Surrogate-model predictions

| compound | space group | case | functional | binding energy (n-type limit, EF = Ec, energy released on pairing) [eV] |
|---|---|---|---|---|
| bixbyite In2O3 | Ia-3 | Cl on O's site next to Ge on In's site | surrogate HSE | -0.34 |